Predictions of a model fitted to DFT for possibly hypothetical materials:

Si(100)/BaSe(100)
functional: ML-r2SCAN+rVV10 with HSE06 band edges
VBO (film − the substrate): 1.6 eV

hexagonal MoTe2(0001)/SrTiO3(100), lattice match 2
functional: ML-r2SCAN+rVV10 with HSE06 band edges
VBO (film − the substrate): 1.7 eV

TiPtGe(100)/ZnGeP2(110)
functional: ML-r2SCAN+rVV10 with HSE06 band edges
VBO (film − the substrate): 0.2 eV

R-3 CrGeTe3(0001) on P2/c InNbO4(010)
functional: ML-r2SCAN+rVV10 with HSE06 band edges
VBO (film − the substrate): 2.3 eV

R-3m RbLuSe2(0001) on I-42d AgGaSe2(101)
functional: ML-r2SCAN+rVV10 with HSE06 band edges
VBO (film − the substrate): 1.4 eV

La2Hf2O7(110)/CuInSe2(101)
functional: ML-r2SCAN+rVV10 with HSE06 band edges
VBO (film − the substrate): -2.2 eV

Ag2BaS2(10-11)/CaCN2(01-12)
functional: ML-r2SCAN+rVV10 with HSE06 band edges
VBO (film − the substrate): 0.7 eV

Er2O2Se(0001)/GaSe(0001) [P6_3/mmc]
functional: ML-r2SCAN+rVV10 with HSE06 band edges
remark: 4f levels left out
VBO (film − the substrate): 0.9 eV

MgPdF6(0001)/Lu2O3(100)
functional: ML-r2SCAN+rVV10 with HSE06 band edges
VBO (film − the substrate): -2.4 eV

NaI(100)/YNiSb(110), lattice match 2
functional: ML-r2SCAN+rVV10 with HSE06 band edges
VBO (film − the substrate): -3.4 eV

BaAgSb(10-12)/CaCl2(010)
functional: ML-r2SCAN+rVV10 with HSE06 band edges
VBO (film − the substrate): 4.7 eV

ZnSnF6(01-12)/BiAlO3(11-20)
functional: ML-r2SCAN+rVV10 with HSE06 band edges
VBO (film − the substrate): -2.6 eV